Estimates, from a fitted model

Columns: ML-estimated formation enthalpy [eV/atom]; ML-estimated volume per atom V₀ [Å³]; ML-estimated modulus of elasticity [gigapascals]
Sr3Cd5, -0.31 29.6 45.5
Ag<sub>6</sub>AsS<sub>5</sub>Br, -0.19 21.6 32.9
InSbF6, -2.4 15.61 27.7
Be<sub>0.16</sub>Zn<sub>0.84</sub>O, -2.0 11.12 138
Cs<sub>2</sub>RbCeCl<sub>6</sub>, -2.5 37.9 21.0
KBa2Y3PdF16, -3.8 15.20 66
aluminum monoiodide, -0.49 32.6 26.7
Ti<sub>2</sub>Te<sub>4</sub>Os<sub>3</sub>S<sub>6</sub>, -0.67 20.3 80
TlRbS2 (I-42d), -0.75 29.3 29.3
bromine monofluoride, -0.58 21.9 15.4
Mn<sub>3</sub>As<sub>7</sub>, -0.24 17.47 129
Ho6Sb23, -0.51 28.0 67
tristrontium diantimonide, -1.1 36.7 46.8
Ti4N2O5, -2.7 10.21 292
NaCaAl3N4, -1.3 11.95 203
K<sub>6</sub>V<sub>2</sub>Cr<sub>5</sub>O<sub>23</sub>, -2.0 16.17 31.2
NiO2, -0.77 9.76 136
Lu5Pb3, -0.62 26.9 94
HoTi, -0.04 23.9 75
Ca<sub>5</sub>Rh<sub>2</sub> (C2/c), -0.32 28.3 43.3
Na<sub>2</sub>Sb, -0.48 29.3 27.2
CaBr2O6, -0.78 15.42 44.0
V<sub>8</sub>Ag, 0.03 14.21 150
LuAgF4, -3.2 13.64 74
Ni<sub>5</sub>O<sub>6</sub>, -1.2 9.43 211
BeGa<sub>2</sub>S<sub>4</sub>, -1.0 19.17 90
RbSbO<sub>4</sub>, -1.3 17.00 60
Cs1 O4 Zn2, -1.3 16.35 61
LiCd<sub>3</sub>I<sub>6</sub>Cl, -0.9 34.8 19.8
K<sub>3</sub>GaN<sub>2</sub>, -0.26 20.3 47.0
CsBrF4, -1.7 20.7 15.2
Ti2SeIn, -0.76 18.60 122